Machine-learning estimates, not calculations

Crystal, Symmetry, System, Functional, Remark, Result
θ-Al2O3, C2/m, Mg on Al's site next to Sc on Al's site, ML-estimated HSE06, -, binding energy of the complex for neutral pair from neutral constituents (positive if bound) 0.21 eV
4H-carborundum, -, substitutional zinc on the carbon site next to a hydrogen interstitial defect, ML-predicted HSE06, shallow levels aren't counted, (+1/0) defect level below the bottom of the conduction band 2.46 eV
monoclinic hafnium(IV) oxide, -, substitutional yttrium on the hafnium site next to a manganese interstitial defect, estimated HSE06, shallow levels aren't counted, (+1/0) defect level above the top of the valence band 3 eV
β-gallium sesquioxide, -, "interstitial nickel diffusion, net charge 0", ML-predicted r²SCAN, -, migration barrier 0.36 eV
Si (elemental silicon), -, manganese interstitial defect next to a nitrogen interstitial defect, ML-HSE06, shallow levels aren't counted, (+1/0) defect level above the top of the valence band 0.6 eV
monoclinic zirconium(IV) oxide, -, "interstitial molybdenum diffusion, net charge +6", surrogate r²SCAN, -, migration barrier 2.22 eV
ZnO, P63mc, "B migration by the vacancy mechanism, wurtzite, on Zn's site, paired with a vacancy of Zn, charge -1", ML-predicted r²SCAN, -, migration barrier 2.04 eV
zinc-blende GaAs, F-43m, Li on Ga's site next to Ta on Ga's site, ML-estimated HSE06, -, binding energy of the complex for EF = Ev + Eg/2 (positive if bound) 1.15 eV